Machine-learning estimates, not calculations

{"compound": "monoclinic hafnium oxide", "system": "pair made of Na at an interstitial site and Si on the Hf site", "method": "surrogate hybrid DFT (HSE06)", "pairing energy for (Si_Hf–Na_i)× formed from Si_Hf′ + Na_i• (isolated defects minus complex) [eV]": 1.07}